These calculated values have been blurred a little, so none is exact

| compound | space group | system | functional | remark | result |
|---|---|---|---|---|---|
| 4H-SiC | P63mc | Cl on C's site next to N on C's site | approximate hybrid DFT (HSE06) | - | binding energy (positive if they attract) (Cl_C(0) + N_C(+1) → Cl_C–N_C(+1)) 0.68 eV |
| monoclinic HfO2 | - | Al-La pair (Al_Hf–La_Hf) | approximate hybrid DFT (HSE06) | the host may rearrange around Al_Hf–La_Hf(0) | binding energy (positive if they attract) (Al_Hf(0) + La_Hf(0) → Al_Hf–La_Hf(0)) 2.8 eV |
| quartz (SiO2) | No. 154 | Mg-Mg pair (Mg_Si–Mg_Si) | approximate hybrid DFT (HSE06) | Mg_Si–Mg_Si can rearrange into a lower defect; the host may rearrange around Mg_Si(0) | binding energy (positive if they attract) (between neutral defects) 4.77 eV |
| HfZrO4 | Pc | N on O's site next to Ti on Hf's site, an ordered alloy | approximate hybrid DFT (HSE06) | - | binding energy (positive if they attract) (N_O(+3) + Ti_Hf(0) → N_O–Ti_Hf(+3)) 1.41 eV |
| monoclinic ZrO2 | P21/c | La on Zr's site next to a vacancy of O | approximate hybrid DFT (HSE06) | - | binding energy (positive if they attract) (La_Zr(-1) + v_O(0) → La_Zr–v_O(-1)) 0.04 eV |
| Si | - | Zn-Co pair (Zn_Si–Co_i) | approximate hybrid DFT (HSE06) | - | binding energy (positive if they attract) (Zn_Si(0) + Co_i(+1) → Zn_Si–Co_i(+1)) 0.5 eV |
| β-Ga2O3 | - | C-H pair (C_O–H_i) | approximate hybrid DFT (HSE06) | - | binding energy (positive if they attract) (C_O(0) + H_i(+1) → C_O–H_i(+1)) 0.57 eV |
| wurtzite AlN | P63mc | S on N's site next to Zr on Al's site | approximate hybrid DFT (HSE06) | - | binding energy (positive if they attract) (between neutral defects) 1.12 eV |
| α-Al2O3 | R-3c | N on O's site next to Zr on Al's site | approximate hybrid DFT (HSE06) | - | binding energy (positive if they attract) (N_O(-1) + Zr_Al(0) → N_O–Zr_Al(-1)) 0.25 eV |
| diamond (C) | - | B-vacancy complex (B_C–V_C) | approximate hybrid DFT (HSE06) | B_C–v_C(-3) may not be converged | binding energy (positive if they attract) (Fermi level at the conduction band's bottom) -0.81 eV |
| GaN | - | C-Fe pair (C_N–Fe_Ga) | approximate hybrid DFT (HSE06) | - | binding energy (positive if they attract) (C_N(0) + Fe_Ga(0) → C_N–Fe_Ga(0)) 0.6 eV |
| bixbyite In2O3 | No. 206 | Hf-vacancy pair (Hf_In–V_O) | approximate hybrid DFT (HSE06) | - | binding energy (positive if they attract) (Hf_In(+1) + v_O(+1) → Hf_In–v_O(+2)) -0.36 eV |